Approximate values from a learned model for real and hypothetical materials (not calculations).

Ir6Ag3Hf4Y5 [#99], Ir–Y exchange defect, charge: 0 by ML-DFT-r2SCAN → antisite pair formation energy (nearby sites) 3.59 eV
La2Ge3Si [#25], Si–Ge exchange defect, charge: 0 by ML-DFT-r2SCAN → antisite pair formation energy (nearby sites) -0.01 eV
ZnPtO2 [R-3m], Zn and Pt on each other's sites, charge: 0 by ML-r2SCAN+U → antisite pair formation energy (nearby sites) 0.94 eV
NiLaO [#194], Ni–O exchange defect, charge: 0 by ML-DFT-r2SCAN → antisite pair formation energy (nearby sites) 3.13 eV
MgP8N14 [#11], P–Mg exchange defect, charge: 0 by ML-r2SCAN+rVV10 → antisite pair formation energy (nearby sites) 5.20 eV
Co2ScSi2 [#57], Sc–Co exchange defect, charge: 0 by ML-DFT-r2SCAN → antisite pair formation energy (nearby sites) 3.26 eV
Ir9Ti2Ca [#166], Ca–Ti exchange defect, charge: 0 by ML-DFT-r2SCAN → antisite pair formation energy (nearby sites) 0.55 eV
ZnO [I4/mcm], Zn and O on each other's sites, charge: 0 by ML-DFT-r2SCAN → antisite pair formation energy (nearby sites) 8.70 eV
Ac2O2S [#164], O–S exchange defect, charge: 0 by ML-DFT-r2SCAN → antisite pair formation energy (nearby sites) 3.09 eV
Ca3Sc5Ni6Ir [Cmcm], Ir and Sc on each other's sites, charge: 0 by ML-DFT-r2SCAN → antisite pair formation energy (nearby sites) 2.18 eV
ScRuSi [Ima2], Ru and Sc on each other's sites, charge: 0 by ML-DFT-r2SCAN → antisite pair formation energy (nearby sites) 2.96 eV
CrSb [#62], Cr–Sb exchange defect, charge: 0 by ML-DFT-r2SCAN → antisite pair formation energy (nearby sites) 3.28 eV